Rough figures, taken from calculations and perturbed at random.

Evaluating the metastable transition level above valence band (0/-1) for Cl on O's site next to interstitial O in α-Al2O3 (R-3c) with approximate HSE gives 4.0 eV.
For MoTe2 on PtSeS, the electron barrier from the lower sheet into the upper at the approximate r2SCAN+rVV10 with HSE06 band edges level of theory is 1.07 eV.
This section concerns a Zr–O defect pair (Zr_Ga–O_i) in β-gallia (C2/m, no. 12), whose metastable transition level below conduction band (+1/0) in approximate HSE is 1.34 eV.
Based on approximate HSE, the binding energy (positive if they attract) (between neutral defects) for a vacancy of O next to interstitial H in alpha-SnO (P4/nmm) (remark: the atom fills the vacancy) is estimated at about 1.2 eV.
The value we adopt for the approximate r²SCAN upper bound on the migration barrier (in all three dimensions) of B migration by the interstitial mechanism in ZrSiO4 (I41/amd, zircon-type, charge +3) is 2.8 eV.
With approximate r²SCAN, the solute-vacancy binding energy (positive if they attract) for vacancy-assisted diffusion of substitutional Zn on Ag sites in fcc elemental silver is about 0.00 eV.
The approximate r²SCAN number for the transition level above valence band (+2/+1) of Si on Ga's site next to interstitial N in wurtzite GaN (P63mc) is 0.23 eV.
Property: binding energy (positive if they attract) (Fermi level at the conduction band's bottom); system: Al on Sn's site next to Zn on Sn's site in rutile SnO2 (P42/mnm); approximate HSE value: about -0.74 eV.
Next is a S–vacancy defect pair (SN–VB) in c-boron nitride, where approximate PBE0 puts the transition level above valence band (-1/-2) at 3.5 eV.
We report the approximate r²SCAN shift of the band offsets (Ge less Si0.25Ge0.75) for Sn_Ge or Sn_Si at the Ge/Si0.25Ge0.75(001) heterointerface (2D concentration of 1.59×10¹⁴ atoms per cm²) (remark: the alloy is an ordered stand-in) as about -0.01 eV.
